1. TlGa₆As₃O₁₈ (C2): ML-r2SCAN electronic contribution to the dielectric constant 3.6
2. LiP₃Se₆ (C2): ML-r2SCAN and r2SCAN+rVV10 electronic contribution to the dielectric constant 7.9
3. LiMgInF₆ (P3̄1c): ML-r2SCAN clamped-ion permittivity ε∞ computed with the r2SCAN functional 2.1
4. KBS₂ (R3̄c): ML-r2SCAN electronic contribution to the dielectric constant 3.3
5. Ba₆Al₂TeO₁₂ (Fmmm): ML-r2SCAN electronic contribution to the dielectric constant 3.8
6. PbNi₄O₈ (R3̄m): ML-PBEsol+U electronic contribution to the dielectric constant 9
7. Sr₆Ge₅O₁₅ (C2): ML-HSE06 electronic contribution to the dielectric constant 3.2
8. Ca₃In₂Ge₃O₁₂ garnet: ML-PBEsol+U electronic contribution to the dielectric constant 3.7
9. Li₂TeSiO₄ (Pna2₁): ML-HSE06 electronic contribution to the dielectric constant 3.2
10. NaTaS₃ (C2/c): ML-HSEsol electronic contribution to the dielectric constant 5.7
11. TlLuP2Te6 (C2): ML-r2SCAN clamped-ion permittivity ε∞ computed with the r2SCAN functional 11
12. Na₃RuO₄(OH)₂ (Fdd2): ML-r2SCAN electronic contribution to the dielectric constant 3.6
13. AgMn₂GaSe₄ (I4̄2m): ML-r2SCAN+rVV10 and HSE06 electronic contribution to the dielectric constant 6.1
14. YAlH₆ (R3̄m): ML-HSE06 electronic contribution to the dielectric constant 5.3
15. magnesioferrite (MgFe₂O₄): ML-HSE06 electronic contribution to the dielectric constant 4.3
16. Rb₂SrCd₂Te₄ (C2/m): ML-HSE06 electronic contribution to the dielectric constant 5.3